Machine-learning estimates, not calculations

Task: estimate the estimated r2SCAN+rVV10 result for LaCu2(0001) [P6/mmm] on top of Ti5Al2C3(0001) [R-3m].
Answer: work of separation 3.81 J m⁻²

Q: What does estimated r2SCAN+rVV10 give for AuSn(10-10) [P63/mmc] on top of VNi3(101) [I4/mmm]?
A: The work of separation is 3.18 J m⁻².

Q: What does estimated r2SCAN+rVV10 give for P6/mmm TaB2(10-11) on Im-3m Ir3Ge7(110)?
A: The work of separation is 2.39 J m⁻².

Q: What does estimated r2SCAN+rVV10 give for NiB(111) [Cmcm] on top of YSi2(001) [I41/amd]?
A: The work of separation is 2.23 J m⁻².

Q: What does estimated r2SCAN+rVV10 give for Ta2C(01-11) [P-3m1] on top of Pt2Ge(11-21) [P-62m]?
A: The work of separation is 3.8 J m⁻².

Q: What does estimated r2SCAN+rVV10 give for YCu5(10-10) [P6/mmm] on top of Mo(100) [Im-3m]?
A: The work of separation is 3.86 J m⁻².

Q: What does estimated r2SCAN+rVV10 give for P21/m ZrTe3(001) on C2/m NbAs2(20-1)?
A: The work of separation is 0.52 J m⁻².

Task: estimate the estimated r2SCAN+rVV10 result for NiMnSb(110) [F-43m] on top of Al(100) [Fm-3m].
Answer: work of separation 2.19 J m⁻²

Q: What does estimated r2SCAN+rVV10 give for P-6m2 LiPd(0001) on R-3m Sb2Te3(0001) (remark: this method failed a lab check: work of separation)?
A: The work of separation is 1.48 J m⁻².

Q: What does estimated r2SCAN+rVV10 give for P-4m2 InGaSb2(100) [zincblende (110)] on Pa-3 MgSe2(110)?
A: The work of separation is 0.92 J m⁻².

Task: estimate the estimated r2SCAN+rVV10 result for PaAs(100) [Fm-3m] on top of SrSnO3(010) [Pnma] (remark: this method failed a lab check: work of separation).
Answer: work of separation 2.97 J m⁻²

Q: What does estimated r2SCAN+rVV10 give for ZrO2(100) [P42/nmc] on top of SnSe(100) [Pnma]?
A: The work of separation is 0.6 J m⁻².